Surrogate-model predictions

We ran surrogate r2SCAN+rVV10 on an YRh2(111)/germanium(111) stack (remark: this method failed a lab check: work of separation) and found that its ideal work of separation is 2.8 J m⁻². When a BiTi8O7(010)/potassium peroxide (111) stack is calculated with surrogate r2SCAN+rVV10 (remark: this method failed a lab check: work of separation), the ideal work of separation is 0.5 J m⁻². We ran surrogate r2SCAN+rVV10 on a tungsten mononitride (10-12)/NaInSe2(10-14) stack (remark: this method failed a lab check: work of separation) and found that its ideal work of separation is 2.21 J m⁻². When a copper(II) sulfide (0001)/yttrium oxyorthogermanate (20-1) stack is calculated with surrogate r2SCAN+rVV10 (remark: this method failed a lab check: work of separation), the ideal work of separation is 0.73 J m⁻². When a palladium(111)/GST(0001) stack is calculated with surrogate r2SCAN+rVV10 (remark: this method failed a lab check: work of separation), the ideal work of separation is 1.76 J m⁻². We ran surrogate r2SCAN+rVV10 on a CuAu(101) coating on titanium disilicide (001) (C54 structure) (remark: this method has passed no lab check, and failed one on pairs that react) and found that its ideal work of separation is 2.84 J m⁻². We ran surrogate r2SCAN+rVV10 on a ruthenium diboride (001)/ScNi2(110) stack and found that its ideal work of separation is 4.74 J m⁻². We ran surrogate r2SCAN+rVV10 on a PtSn2(111)/rhombohedral alumina(0001) stack (remark: this method failed a lab check: work of separation) and found that its ideal work of separation is 1.29 J m⁻². We ran surrogate r2SCAN+rVV10 on a Nb3Pt(110)/cubic cadmium sulfide (110) stack (remark: this method failed a lab check: work of separation) and found that its ideal work of separation is 2.49 J m⁻². When NiAl(110) on NaTaO3(001) (orthorhombic perovskite structure) is calculated with surrogate r2SCAN+rVV10 (remark: this method failed a lab check: a work of adhesion's change between two substrates), the ideal work of separation is 1.06 J m⁻². We ran surrogate r2SCAN+rVV10 on a ThGe(100)/gold(111) stack and found that its ideal work of separation is 2.27 J m⁻². When Pm-3m FeCo(110) on Pm-3m CoAl(110) is calculated with surrogate r2SCAN+rVV10, the ideal work of separation is 5.09 J m⁻².